Machine-learning estimates, not calculations

According to estimated r²SCAN+rVV10, Cmcm VB(010) on P-3m1 Ta2C(10-10) has a separation work of 5.9 J m-2.
At the estimated r²SCAN+rVV10 level, an orthorhombic ScGe2(010)/rutile RuO2(100) junction shows a separation work of 3.8 J m-2.
At the estimated r²SCAN+rVV10 level, a hexagonal NbSi2(0001)/hexagonal CuS(0001) junction shows a separation work of 2 J m-2.
According to estimated r²SCAN+rVV10, a fcc Rh(111)/wurtzite CuI(10-10) junction (remark: this method failed a lab check: work of separation) has a separation work of 1.8 J m-2.
At the estimated r²SCAN+rVV10 level, I4/mmm NbGa3(112) on Fm-3m Pt(100) shows a separation work of 4.3 J m-2.
According to estimated r²SCAN+rVV10, a RuAl(110)/Ta-terminated 211 MAX-structured Ta2AlC(0001) stack (remark: this method has passed no lab check, and failed one on pairs that react) has an ideal work of separation (W_sep) of 5.2 J m-2.
According to estimated r²SCAN+rVV10, a hexagonal Ru(10-11)/tetragonal AgTaF6(001) junction (remark: this method failed a lab check: work of separation) has a separation work of 1.1 J m-2.
At the estimated r²SCAN+rVV10 level, a hexagonal Hf(10-11)/delafossite PtCoO2(01-12) junction shows a separation work of 4.7 J m-2.
At the estimated r²SCAN+rVV10 level, a hexagonal WC(10-10)/L12 NbIr3(100) junction shows a separation work of 5.7 J m-2.
At the estimated r²SCAN+rVV10 level, Pm-3m Ba3SnO(100) on I-42d CaGeN2(100) (remark: this method failed a lab check: work of separation) shows a separation work of 2 J m-2.
According to estimated r²SCAN+rVV10, a hexagonal Zn(10-10)/hexagonal PdTe(10-10) junction has a separation work of 0.7 J m-2.
At the estimated r²SCAN+rVV10 level, P42/mnm RuO2(101) on I-4 InPS4(100) (remark: this method failed a lab check: work of separation) shows a separation work of 0.6 J m-2.
At the estimated r²SCAN+rVV10 level, an orthorhombic KAuO2(010)/tetragonal XeF2(101) junction shows a separation work of 0.2 J m-2.
At the estimated r²SCAN+rVV10 level, a hexagonal WC(10-10)/cubic CoAl(110) junction shows a separation work of 4.6 J m-2.
According to estimated r²SCAN+rVV10, a C49 ZrSi2(021)/bcc W(110) junction has a separation work of 4.1 J m-2.
According to estimated r²SCAN+rVV10, a tetragonal PaAs2(001)/tetragonal TaMoN(001) junction has a separation work of 1.2 J m-2.
At the estimated r²SCAN+rVV10 level, I4/mmm Gd2BiO2(001) on Pnma IrGe(001) shows a separation work of 2.8 J m-2.
According to estimated r²SCAN+rVV10, a hexagonal CdS(0001)A/rhombohedral Sr2NI(0001) junction has a separation work of 0.7 J m-2.
At the estimated r²SCAN+rVV10 level, a rhombohedral MgPSe3(0001)/rhombohedral B6As(01-12) junction shows a separation work of 1.1 J m-2.
At the estimated r²SCAN+rVV10 level, a WC-type ZrTe(10-10)/cubic KZnF3(110) junction (remark: this method failed a lab check: work of separation) shows a separation work of 0.6 J m-2.
According to estimated r²SCAN+rVV10, a TiAl(101)/Ta-terminated TaN(0001) (tungsten carbide type) stack (remark: this method has passed no lab check, and failed one on pairs that react) has an ideal work of separation (W_sep) of 4.7 J m-2.
According to estimated r²SCAN+rVV10, Pnnm OsAs2(101) on Fm-3m CaSe(100) has a separation work of 0.7 J m-2.
According to estimated r²SCAN+rVV10, C2/m Al2O3(100) on Fm-3m KCl(100) has a separation work of 0.3 J m-2.
At the estimated r²SCAN+rVV10 level, P63/mmc PtSb(10-10) on Pca21 CoAsS(120) (remark: this method failed a lab check: work of separation) shows a separation work of 0.9 J m-2.
At the estimated r²SCAN+rVV10 level, a β-Mo2N(101)/cubic LaNi2(110) junction shows a separation work of 3.5 J m-2.
At the estimated r²SCAN+rVV10 level, a cubic ScSe(100)/cubic Mo3Si(100) junction shows a separation work of 2.1 J m-2.
At the estimated r²SCAN+rVV10 level, Pm-3n Nb3Te(111) on P-6m2 LiPd(0001) shows a separation work of 3.6 J m-2.
At the estimated r²SCAN+rVV10 level, an orthorhombic MgB4(101)/TiO2(100) (P42/mnm) junction shows a separation work of 1.8 J m-2.
According to estimated r²SCAN+rVV10, Pm-3m NdHg(110) on Pnma Ni2Ge(100) has a separation work of 2.6 J m-2.
At the estimated r²SCAN+rVV10 level, a fcc Cu(110)/cubic NbC(100) junction shows a separation work of 2.2 J m-2.
At the estimated r²SCAN+rVV10 level, R-3m SrSn2As2(0001) on Fm-3m BaF2(110) (remark: this method failed a lab check: work of separation) shows a separation work of 0.2 J m-2.
At the estimated r²SCAN+rVV10 level, a body-centered tetragonal In(110)/hexagonal Hf5Ge3(10-10) junction shows a separation work of 2.6 J m-2.